Surrogate-model predictions (not calculations).

crystal	symmetry	functional	remark	estimated VBM–CBM gap [eV]
VSbPdF12	Ima2	ML-HSE06 hybrid DFT	-	3.12
cubic Ni3 Se4 Zr3	I-43d	ML-HSE06 hybrid DFT	-	0.96
tetragonal Br2 Cs4 S1	I41/amd	ML-DD-RSH-CAM with spin-orbit coupling	-	4.39
triclinic C11H17NO2	P-1	ML-HSE06 hybrid DFT	-	4.87
tetragonal Ge7 P2 Zn1	I-4m2	ML-HSE06 hybrid DFT	-	0.56
monoclinic P2 Te5 Y2	P21	ML-HSE06 hybrid DFT	-	0.93
cubic As1 F6 K1 Rb2	Fm-3m	ML-HSE06 hybrid DFT	-	5.86
Pr2Be2GeO7	P-421m	ML-HSE06 hybrid DFT	4f levels left out	6.16
monoclinic Cs1 Ge1 K1 O3	C2/m	ML-HSE06 hybrid DFT	-	5.12
tetragonal K2 Li1 Sb1 Se4	I-4	ML-HSE06 hybrid DFT	-	2.37
Tl8W3O13	P2	ML-HSE06 hybrid DFT	-	2.98
tetragonal Ge1 K1 Li1 P4 Zn1	I-4	ML-HSE06 hybrid DFT	-	2.09
hexagonal At1 Cr1 O16 Rb4 W2	P63/mmc	ML-HSE06 hybrid DFT	-	2.62
tetragonal Cd1 Nd2 O2 S2	P42/nmc	ML-HSE06 hybrid DFT	4f levels left out	3.46
Pt4Fe6O12Te	I-43m	ML-HSE06 hybrid DFT	-	2.22
monoclinic F5 N3 O2	P2/c	ML-G0W0 with spin-orbit coupling	-	7.24